We used a machine-learned model to estimate what the named method would give for every value below; these are not calculations or measurements. Some random noise has been added.

When Sb on a host lattice site at the interface of Ge(111) with an overlayer of Ru (remark: an idealized interface) is treated with ML-r2SCAN, the solute segregation energy (energy with the dopant at its preferred interface site less that with it in the semiconductor) is -0.9 eV.
Result for a monovacancy with one Zn and two Mg substituted in its first shell in Ge (Fd-3m), ML-HSE06 level, full dissociation energy (cost of separating the cluster into a vacancy and individual dopants, all neutral): about 3.8 eV.
For the first-neighbour pair formed by the Ta_Zn substitutional defect and the Co interstitial in ZnSe, the ML-HSE06 pair binding energy (neutral charge states, negative if unbound) is about 2.4 eV.
For interstitial Al added to a cluster of two Zn substituted next to a vacancy in silicon, the ML-HSE06 attachment energy (one extra neutral interstitial joining a neutral cluster, positive if bound) is 4.1 eV.
When Te on a host lattice site immediately neighbouring the P_Ge substitutional defect in Ge (Fd-3m) is treated with ML-HSE06, the neutral binding energy (referenced to the two isolated neutral defects, positive if pairing is favoured) is 0.77 eV.
We consider Ag(001) in contact with rock salt-type TiN(001) across an interface containing H at 11.2 atoms per nm² (remark: not checked against measurements), for which the ML-r2SCAN interfacial work of separation (both surfaces relaxed, impurity retained by the one that binds it more strongly) is about 0.93 J/m2.
For As on the O sublattice with Mn at an interstitial site as its nearest neighbour in HfO2 (P21/c), ML-HSE06 gives the neutral binding energy (referenced to the two isolated neutral defects, positive if pairing is favoured) as 3.39 eV.
Checked the ML-r2SCAN dopant segregation energy for the Sr5Ge3/Si(110) heterointerface hosting interstitial Sc (remark: an idealized interface) and got about -1.6 eV.
[ML-r2SCAN] The best-site segregation energy for one B atom in place of a host Ge atom at the interface of TiSi (FeB type) on Ge(111) (remark: an idealized interface) is -1.1 eV.
We consider the In(101)/cubic perovskite-type SrMoO3(110) junction incorporating S at a coverage of 3/4 ML (remark: this method has passed no lab check, and failed one on pairs that react), for which the ML-r2SCAN+rVV10 work of separation is 1.43 J/m².
What does ML-r2SCAN give for the segregation energy of interstitial Cu at the interface of Si(001) with an overlayer of Ba (remark: an idealized interface)? -1.7 eV.
At the ML-HSE06 level, the neutral-pair binding energy (positive when the pair is more stable than its separate neutral parts) for an interstitial Pt atom and Cl at a site normally held by O in adjacent positions in the cuprite Cu2O lattice is about 1.64 eV.
For one Li atom in an interstitial position in the first coordination shell of Ga at a site normally held by Ge in Ge, ML-HSE06 gives the neutral-state binding energy as 1.2 eV.
Within the ML-r2SCAN approximation, the relaxed film-substrate work of separation for the TiN(001)/rutile-type OsO2(110) junction incorporating 1.0e15 atoms/cm² of H (remark: not checked against measurements) takes the value about 0.28 J/m².
ML-r2SCAN | the amorphous SiO2/SiGe3(001) heterointerface hosting an interstitial S atom (remark: an idealized interface; a learned potential made the glass) | best-site segregation energy | about -2.94 eV
